Compound, Functional, Remark, Formation energy [eV/atom]
amorphous B45Nb28Cu27 oxide, ML-r2SCAN+rVV10, a learned potential made the glass, -2.36
glassy GeTeSe (atomic ratio Ge:Te:Se = 65:19:16), ML-r2SCAN+rVV10, a learned potential made the glass, 0.07
"glassy B–Si–Ti–O (19.8 at.% B, 12.5 at.% Si, 4.4 at.% Ti and 63.4 at.% O)", ML-r2SCAN+rVV10, a learned potential made the glass, -2.77
"glassy Al–Zr–Sr–O–N (29.7 at.% Al, 7.9 at.% Zr, 2 at.% Sr, 56.8 at.% O and 3.6 at.% N)", ML-r2SCAN+rVV10, a learned potential made the glass, -3.19